# A fitted model's guesses for materials that may not exist (not first-principles results)

With ML-r²SCAN with HSE06's shift, we obtain for a-Si33Se46S21 (remark: a learned potential made the glass; this method failed a lab check) a predicted Tauc band gap of 2.7 eV.
With ML-r²SCAN with HSE06's shift, we obtain for amorphous As37Ti63 (remark: a learned potential made the glass; this method failed a lab check) a predicted Tauc band gap of 2.9 eV.
Calculations on a-In0.64Hf0.22Si0.14O0.672N0.672 with ML-r²SCAN with HSE06's shift (remark: a learned potential made the glass; this method failed a lab check) yield a predicted Tauc band gap of 2.3 eV.
With ML-r²SCAN with HSE06's shift, we obtain for a-Al0.88Zr0.07Sc0.05O0.208N0.885 (remark: a learned potential made the glass; this method failed a lab check) a predicted Tauc band gap of 3.7 eV.
With ML-r²SCAN with HSE06's shift, we obtain for a-Ge5Hf77Se18 (remark: a learned potential made the glass; this method failed a lab check) a predicted Tauc band gap of 2.7 eV.
Calculations on amorphous 85SiO2–15BaO (mol%) with ML-r²SCAN with HSE06's shift (remark: a learned potential made the glass; this method failed a lab check) yield a predicted Tauc band gap of 6.6 eV.
With ML-r²SCAN with HSE06's shift, we obtain for amorphous 29.7Na2O–55.1TiO2–15.2Al2O3 (mol%) (remark: a learned potential made the glass; this method failed a lab check) a predicted Tauc band gap of 4.6 eV.
Calculations on a-As17Ge18Sb18Se47 with ML-r²SCAN with HSE06's shift (remark: a learned potential made the glass; this method failed a lab check) yield a predicted Tauc band gap of 1.1 eV.